Properties predicted by machine learning (not first-principles results):

monoclinic Sc2VTe4 (space group #8) by ML-r²SCAN+rVV10 -> lattice vibrational free energy at 298 K -37 meV/atom
monoclinic ScMo3(BO3)4 (space group #5) by ML-r²SCAN+U -> lattice vibrational free energy at 298 K 82 meV/atom
Ca2CoNi3P5 (space group P-4m2) by ML-r²SCAN -> lattice vibrational free energy at 298 K 8 meV/atom
rhombohedral Zn6BiFe(BO3)6 (space group #148) by ML-r²SCAN+U -> lattice vibrational free energy at 298 K 66 meV/atom
Fe2(OK)3Cl (space group C2/m) by ML-r²SCAN+U -> lattice vibrational free energy at 298 K -6 meV/atom
orthorhombic Li2CoAlO4 (space group #43) by ML-r²SCAN+U -> lattice vibrational free energy at 298 K 61 meV/atom
triclinic caesium ozonide (space group #2) by ML-r²SCAN -> lattice vibrational free energy at 298 K -13 meV/atom
MnFeAs (space group Pnma) by ML-r²SCAN -> lattice vibrational free energy at 298 K -13 meV/atom
tetragonal WNb2O6 (space group #136) by ML-r²SCAN+U -> lattice vibrational free energy at 298 K 43 meV/atom
tetragonal YAuAl (space group #88) by ML-r²SCAN -> lattice vibrational free energy at 298 K -33 meV/atom
monoclinic ZnVO3F (space group #11) by ML-r²SCAN -> lattice vibrational free energy at 298 K 38 meV/atom
triclinic KSr3Al5SnP8 (space group #2) by ML-r²SCAN+rVV10 -> lattice vibrational free energy at 298 K -2 meV/atom
cubic Hf3Sn (space group #223) by ML-r²SCAN -> lattice vibrational free energy at 298 K -56 meV/atom
monoclinic BaAl2Se2S2 (space group #14) by ML-r²SCAN -> lattice vibrational free energy at 298 K -13 meV/atom
monoclinic Li3Gd2Si4Ag3O14 (space group #5) by ML-r²SCAN -> lattice vibrational free energy at 298 K 47 meV/atom
V2MoPd9 (space group P4/mmm) by ML-r²SCAN -> lattice vibrational free energy at 298 K -25 meV/atom
Ni3Se4O10Cl2 (space group C2/m) by ML-r²SCAN+U -> lattice vibrational free energy at 298 K 28 meV/atom
orthorhombic CrAs2O6 (space group #60) by ML-r²SCAN+U -> lattice vibrational free energy at 298 K 58 meV/atom
tetragonal KPdPSe4 (space group #136) by ML-r²SCAN+rVV10 -> lattice vibrational free energy at 298 K -37 meV/atom
Au7Ga3 (space group C2/m) by ML-r²SCAN -> lattice vibrational free energy at 298 K -76 meV/atom
rhombohedral SrMo6Te8 (space group #148) by ML-r²SCAN -> lattice vibrational free energy at 298 K -38 meV/atom
monoclinic BaB2Se4 (space group #14) by ML-r²SCAN -> lattice vibrational free energy at 298 K -4 meV/atom
hexagonal Ti2CP (space group #194) by ML-r²SCAN -> lattice vibrational free energy at 298 K 44 meV/atom
monoclinic Ag3Ta2O7 (space group #7) by ML-r²SCAN -> lattice vibrational free energy at 298 K 11 meV/atom
monoclinic SbCl (space group #12) by ML-r²SCAN+rVV10 -> lattice vibrational free energy at 298 K -51 meV/atom
triclinic C10H16O4Se2 (space group #2) by ML-r²SCAN+rVV10 -> lattice vibrational free energy at 298 K 191 meV/atom
TiCoAs (space group F-43m) by ML-r²SCAN -> lattice vibrational free energy at 298 K 10 meV/atom
monoclinic AgMgCuF6 (space group #15) by ML-r²SCAN+U -> lattice vibrational free energy at 298 K 14 meV/atom
tetragonal ZrGeAs (space group #129) by ML-r²SCAN -> lattice vibrational free energy at 298 K -19 meV/atom
Ba4PbSe5 (space group R-3m) by ML-r²SCAN+rVV10 -> lattice vibrational free energy at 298 K -67 meV/atom
tetragonal Zr2Pd (space group #140) by ML-r²SCAN -> lattice vibrational free energy at 298 K -40 meV/atom
tetragonal ordered Mg0.4Cd0.2Zn0.4Te (space group #119) by ML-r²SCAN+rVV10 -> lattice vibrational free energy at 298 K -47 meV/atom